Estimates, from a fitted model

Columns: ML-estimated fusion temperature [kelvin]; ML-estimated average atomic volume [Å³]; ML-estimated formation enthalpy per atom [eV/atom]; ML-estimated polycrystalline Young's modulus [gigapascals]; ML-estimated Debye temperature Θ_D [K]
Mo3O7Cl4, 559, 19.1, -1.62, 31, 220
RbEu2AlCdS6, 1386, 25, -1.67, 51, 220
MnC2S4, 758, 19.7, -0.19, 30, 250
Cs2TeO4, 1038, 23, -1.65, 27, 170
Fe4Dy2O9, 1861, 11.8, -2.50, 190, 500
CdSiSb2, 824, 29, -0.03, 64, 220
VSiAu, 1499, 14.9, -0.27, 170, 320
Cu2SiSe4, 928, 22, -0.36, 42, 210
BiGa0.92Fe0.08O3, 1284, 13.7, -1.68, 100, 310
Cu2Hf, 1439, 15.0, -0.18, 140, 280
Cd3Cl2O2, 1202, 17.9, -1.37, 58, 230
Al2Ta, 1994, 16.0, -0.27, 220, 420
PDySe3, 1275, 25, -1.12, 51, 200
YF2, 1478, 14.7, -3.74, 100, 390
HoSb2, 1562, 27, -0.83, 80, 220
ReBr4N, 474, 29, -0.25, 17, 120